ML-r²SCAN with HSE06's shift gives amorphous Si68Ti24Co5Li3 oxide (remark: a learned potential made the glass; this method failed a lab check) a predicted Tauc gap of 4.75 eV.
ML-r²SCAN with HSE06's shift predicts that a-Sb₂₀Te₃₂Se₄₈ (remark: a learned potential made the glass; this method failed a lab check) has a predicted Tauc gap of 0.83 eV.
ML-r²SCAN with HSE06's shift gives amorphous 76.2SiO₂-10.5Al₂O₃-13.3GeO₂ (mol%) (remark: a learned potential made the glass; this method failed a lab check) a predicted Tauc gap of 5.88 eV.
ML-r²SCAN with HSE06's shift gives amorphous Ni52Pb48 oxide (remark: a learned potential made the glass; this method failed a lab check) a predicted Tauc gap of 2.82 eV.
ML-r²SCAN with HSE06's shift predicts that amorphous 24.6Nb₂O₅-41.3HfO₂-20.6Al₂O₃-13.5Y₂O₃ (mol%) (remark: a learned potential made the glass; this method failed a lab check) has a predicted Tauc gap of 4.46 eV.
ML-r²SCAN with HSE06's shift predicts that a-Sb₅₃Si₁₇Se₃₀ (remark: a learned potential made the glass; this method failed a lab check) has a predicted Tauc gap of 0.48 eV.
ML-r²SCAN with HSE06's shift gives amorphous Al89La11 oxide (remark: a learned potential made the glass; this method failed a lab check) a predicted Tauc gap of 6.29 eV.
ML-r²SCAN with HSE06's shift gives amorphous Zr95Se3Hf2 oxide (remark: a learned potential made the glass; this method failed a lab check) a predicted Tauc gap of 4.93 eV.
ML-r²SCAN with HSE06's shift predicts that amorphous 34.2Ta₂O₅-33.6TiO₂-32.2PbO (mol%) (remark: a learned potential made the glass; this method failed a lab check) has a predicted Tauc gap of 4.07 eV.
ML-r²SCAN with HSE06's shift predicts that amorphous Sn47Hf37Si16 oxide (remark: a learned potential made the glass; this method failed a lab check) has a predicted Tauc gap of 3.66 eV.
ML-r²SCAN with HSE06's shift predicts that a-Ge₅₆Se₂₃Te₂₁ (remark: a learned potential made the glass; this method failed a lab check) has a predicted Tauc gap of 0.46 eV.
ML-r²SCAN with HSE06's shift gives amorphous 52.6Ta₂O₅-22.8La₂O₃-24.6SiO₂ (mol%) (remark: a learned potential made the glass; this method failed a lab check) a predicted Tauc gap of 4.94 eV.